Neural-network predictions for known or invented materials (not calculations):

With ML-r²SCAN+rVV10, we obtain for the (010) facet of Cd3As4 (space group Fdd2) a valence band maximum below the vacuum level of 4.77 eV.

With ML-HSE06, we obtain for BiHgO2Cl (space group P21/c) an ε_inf of 4.73.

Calculations on 1L PtS2/HfSiS with ML-r²SCAN+rVV10 with HSE06 band edges (remark: this method failed a lab check) yield an electron barrier height of 0.66 eV.

Calculations on the (010) facet of MgPdIn3 (space group P21/c) with ML-r²SCAN+rVV10 yield a work function φ of 4.10 eV.